Estimates, from a fitted model

# ML-estimated band-gap energy [eV]; ML-estimated maximum zone-centre phonon frequency [cm⁻¹]
Ca$_3$In$_2$O$_{16}$P$_4$ | 4.8 1158
CdAsSe3 (R-3) | 1.8 286
Al0.5Mn0.5N | 2.0 737
InP$_{0.81}$As$_{0.19}$ | 1.2 327
WSe$_{1.6}$Te$_{0.4}$ (P$\bar{6}$m2, No. 187) | 1.5 307
Co$_2$SnO$_3$F$_2$ | 3.1 722
Cu₃NaCo₂O₆ | 1.1 637
La0.75Al0.25SbO4 | 4.0 808
Mn$_{1.04}$Zn$_{0.96}$O$_3$ | 2.2 663
RbFeI$_3$ (P6$_3$cm, No. 185) | 2.3 203
CrS$_{0.6}$O$_{2.4}$ | 2.7 997
In2FeS3.67Se0.33 (Fd-3m) | 1.4 355
In$_{0.93}$Sn$_{0.07}$Te | 0.72 146
Sr$_{0.26}$Pb$_{0.74}$Se | 0.9 118
Zn$_{0.25}$Cd$_{0.75}$SiAs$_2$ (I$\bar{4}$2d, No. 122) | 1.6 403
La$_2$Zr$_3$CuO$_{10}$ | 2.7 756
In$_{0.2}$Ga$_{0.8}$As$_{0.4}$P$_{0.6}$ | 1.9 368
GdLu$_3$WS$_8$ | 1.3 385
GaCuSe1.4O0.6 | 1.6 550
LiSnSb (P6$_3$mc, No. 186) | 0.27 275
Ca$_3$Gd$_2$(TeS$_4$)$_4$ | 1.8 397
CsErSI2O3 | 3.8 1012
CaGeCu2O4 | 2.4 773
Dy$_{1.5}$La$_{0.5}$Ti$_2$O$_7$ | 3.5 795